monoclinic cesium lanthanum bismuth oxide Cs2LaBiO4 in No. 10
functional: ML-r2SCAN
electron effective mass m*: 0.55 m_e